Machine-learning estimates, not calculations

* tetragonal ZrSiSe(001) on a tetragonal ZnGeAs$_{2}$(100) substrate: ML-estimated r2SCAN+rVV10 (remark: this method failed a lab check: work of separation) work of separation 0.19 J/m^2
* I41/amd Sn(110) on Fm-3m Ca(100): ML-estimated r2SCAN+rVV10 work of separation 1.84 J/m^2
* cubic NbRuSb(100) on a tetragonal Rb$_{2}$CaH$_{4}$(001) substrate: ML-estimated r2SCAN+rVV10 work of separation 0.85 J/m^2
* body-centered tetragonal In(001) on a cubic Ge(100) substrate: ML-estimated r2SCAN+rVV10 (remark: this method failed a lab check: work of separation) work of separation 1.36 J/m^2